Estimates from a network trained on simulations for materials that may not exist (not simulated directly):

When Cd0.125Mg0.875S/GaAs0.8125P0.1875 on GaAs(001) is calculated with ML-HSE06+SOC (remark: this method failed a lab check), the conduction band offset (GaAs0.8125P0.1875 relative to Cd0.125Mg0.875S) is -0.2 eV.